Surrogate-model predictions

compound & space group & system & theory & result \\
\hline
α-quartz silica & - & Sn$_{\mathrm{Si}}$-V$_{\mathrm{O}}$ associate & ML-HSE06 & pairing energy (neutral defects, isolated defects minus complex) 1.89 eV \\
monoclinic gallium oxide & - & Cl$_{\mathrm{O}}$-Ta$_{\mathrm{Ga}}$ associate & ML-estimated HSE06 & pairing energy (Cl$_{\mathrm{O}}^{+1}$ + Ta$_{\mathrm{Ga}}^{0}$ → (Cl$_{\mathrm{O}}$–Ta$_{\mathrm{Ga}}$)$^{+1}$, isolated defects minus complex) -0.04 eV \\
m-hafnium oxide & - & Mo$_{\mathrm{Hf}}$-F$_{\mathrm{i}}$ associate & estimated HSE06 & pairing energy (Mo$_{\mathrm{Hf}}^{-1}$ + F$_{\mathrm{i}}^{-1}$ → (Mo$_{\mathrm{Hf}}$–F$_{\mathrm{i}}$)$^{-2}$, isolated defects minus complex) -0.08 eV \\
baddeleyite (zirconia) & - & Ga$_{\mathrm{Zr}}$-S$_{\mathrm{O}}$ associate & estimated HSE06 & pairing energy (Ga$_{\mathrm{Zr}}^{-1}$ + S$_{\mathrm{O}}^{+6}$ → (Ga$_{\mathrm{Zr}}$–S$_{\mathrm{O}}$)$^{+5}$, isolated defects minus complex) 2.98 eV \\
silicon-I & - & Se$_{\mathrm{Si}}$-Cr$_{\mathrm{i}}$ associate & ML-predicted HSE06 & pairing energy (neutral defects, isolated defects minus complex) 0.98 eV \\
zinc blende indium phosphide & - & Fe$_{\mathrm{In}}$-Sn$_{\mathrm{In}}$ associate & ML-predicted HSE06 & pairing energy (Fermi level at the conduction band minimum, isolated defects minus complex) 0.29 eV \\
hexagonal gallium nitride & - & As$_{\mathrm{Ga}}$-F$_{\mathrm{N}}$ associate & ML-estimated HSE06 & pairing energy (Fermi level at the conduction band minimum, isolated defects minus complex) 1.77 eV \\
bixbyite indium oxide & - & C$_{\mathrm{In}}$-F$_{\mathrm{O}}$ associate & estimated HSE06 & pairing energy (Fermi level at the host's own trapped hole's level, isolated defects minus complex) 0.39 eV \\
h-boron nitride & P6$_3$/mmc & Sc$_{\mathrm{B}}$-Si$_{\mathrm{B}}$ associate & ML-HSE06 & pairing energy (Sc$_{\mathrm{B}}^{0}$ + Si$_{\mathrm{B}}^{0}$ → (Sc$_{\mathrm{B}}$–Si$_{\mathrm{B}}$)$^{0}$, isolated defects minus complex) 0.6 eV \\
zinc blende SiGe & - & Sb$_{\mathrm{Si}}$-Zn$_{\mathrm{Ge}}$ associate, ordered arrangement of the alloy atoms & ML-HSE06 & pairing energy (neutral defects, isolated defects minus complex) 2.05 eV \\
anatase titanium dioxide & - & Ca$_{\mathrm{Ti}}$-N$_{\mathrm{i}}$ associate & surrogate HSE06 & pairing energy (Fermi level at the host's own trapped hole's level, isolated defects minus complex) -0.39 eV \\
cuprite cuprous oxide & - & Ta$_{\mathrm{Cu}}$-Fe$_{\mathrm{i}}$ associate & surrogate HSE06 & pairing energy (Ta$_{\mathrm{Cu}}^{+2}$ + Fe$_{\mathrm{i}}^{+1}$ → (Ta$_{\mathrm{Cu}}$–Fe$_{\mathrm{i}}$)$^{+3}$, isolated defects minus complex) -1.14 eV \\
cubic scandium oxide & Ia$\bar{3}$ & V$_{\mathrm{O}}$-Cu$_{\mathrm{i}}$ associate & ML-estimated HSE06 & pairing energy (V$_{\mathrm{O}}^{+2}$ + Cu$_{\mathrm{i}}^{+2}$ → (V$_{\mathrm{O}}$–Cu$_{\mathrm{i}}$)$^{+4}$, isolated defects minus complex) -0.84 eV \\
4H-SiC & P63mc & P on Si's site next to interstitial Cu & ML-predicted HSE06 & pairing energy (neutral defects, isolated defects minus complex) 1.35 eV \\
B1 magnesium oxide & - & Ga$_{\mathrm{Mg}}$-S$_{\mathrm{O}}$ associate & surrogate HSE06 & pairing energy (Ga$_{\mathrm{Mg}}^{-1}$ + S$_{\mathrm{O}}^{0}$ → (Ga$_{\mathrm{Mg}}$–S$_{\mathrm{O}}$)$^{-1}$, isolated defects minus complex) 0.68 eV \\
monoclinic IGZO (InGaZnO$_4$) & P2/m & Be$_{\mathrm{Zn}}$-N$_{\mathrm{i}}$ associate, ordered arrangement of the alloy atoms & ML-predicted HSE06 & pairing energy (Fermi level at the conduction band minimum, isolated defects minus complex) 0.51 eV \\
B4 zinc oxide & - & P$_{\mathrm{Zn}}$-C$_{\mathrm{i}}$ associate & ML-estimated HSE06 & pairing energy (P$_{\mathrm{Zn}}^{+3}$ + C$_{\mathrm{i}}^{0}$ → (P$_{\mathrm{Zn}}$–C$_{\mathrm{i}}$)$^{+3}$, isolated defects minus complex) 0.87 eV \\
cubic aluminum arsenide & - & Sn$_{\mathrm{Al}}$-Mn$_{\mathrm{i}}$ associate & surrogate HSE06 & pairing energy (Fermi level at the valence band maximum, isolated defects minus complex) -0.81 eV \\
zinc blende ZnSe & F$\bar{4}$3m & F$_{\mathrm{Se}}$-N$_{\mathrm{Se}}$ associate & ML-estimated HSE06 & pairing energy (Fermi level at the conduction band minimum, isolated defects minus complex) 0.27 eV \\
tetragonal hafnium silicate (HfSiO$_4$) & I4$_1$/amd & C$_{\mathrm{Hf}}$-Cl$_{\mathrm{i}}$ associate & ML-estimated HSE06 & pairing energy (neutral defects, isolated defects minus complex) 2.57 eV \\
2H-molybdenum disulfide & - & Ge$_{\mathrm{Mo}}$-Mg$_{\mathrm{Mo}}$ associate & surrogate HSE06 & pairing energy (Ge$_{\mathrm{Mo}}^{0}$ + Mg$_{\mathrm{Mo}}^{0}$ → (Ge$_{\mathrm{Mo}}$–Mg$_{\mathrm{Mo}}$)$^{0}$, isolated defects minus complex) 0.56 eV \\
cubic gallium arsenide & - & Li$_{\mathrm{Ga}}$-Mg$_{\mathrm{Ga}}$ associate & ML-HSE06 & pairing energy (Li$_{\mathrm{Ga}}^{0}$ + Mg$_{\mathrm{Ga}}^{-1}$ + h⁺ → (Li$_{\mathrm{Ga}}$–Mg$_{\mathrm{Ga}}$)$^{0}$, isolated defects minus complex) 0.28 eV \\
α-beryllium oxide & - & defect pair of chromium at an interstitial site and vanadium at an interstitial site & ML-HSE06 & pairing energy (neutral defects, isolated defects minus complex) 1.98 eV \\
cubic diamond (carbon) & - & Cl$_{\mathrm{C}}$-Cl$_{\mathrm{i}}$ associate & ML-predicted HSE06 & pairing energy (neutral defects, isolated defects minus complex) 3.35 eV \\